MgHgSb2 in P21/c, (10-1) surface by ML-r2SCAN => ionization energy 4.58 eV
Rh₂Be₂Zn in #139, (001) facet by ML-RPBE => RPBE adsorption energy of H -0.19 eV
SrBi₆O₄(PO₄)₄ in #2, La_{Sr}, in the growth limit that most favours this defect by ML-r²SCAN with HSE06 band edges (remark: further charges may be stable) => formation energy with the Fermi level at midgap -0.63 eV
crystalline Ta₃HfN₄/a-Al₂O₃ by ML-r2SCAN (remark: a learned potential made the glass; this method failed a lab check) => Φ_m,eff 4.72 eV
Bi3Ga5O12 in Ia-3d, interstitial H, in the growth that favours it most by ML-r²SCAN with HSE06 band edges (remark: further charges may be stable) => formation energy with the Fermi level at midgap 1.06 eV
S₄N in #8 by ML-r2SCAN => lattice contribution to the thermal conductivity at 300 K (directional average, single isotope per element, r2SCAN + BTE) 1.36 W/(m K)
Ce₂FeO in #63, (110) facet by ML-r2SCAN => work function 2.50 eV
fcc Rh, (331) facet by ML-r2SCAN => work function 4.78 eV
amorphous Y52Si48 oxynitride with 24% N by an ML model of a learned potential => volumetric mass density 4.13 g/cm^3
β-Ga₂O₃(2̄01) covered by Y₅Si₃ by ML-r2SCAN => interfacial energy γ -4.74 J/m^2
Ag₂CdSnSe₂S₂ in #42, Sc_{Ag} by ML-HSE06 (remark: further charges may be stable) => charge-state transition level (+1/0) referenced to the VBM 0.87 eV
Ba₂GdTaO₆ in #14 by ML-r2SCAN => hole mass 3.9 m₀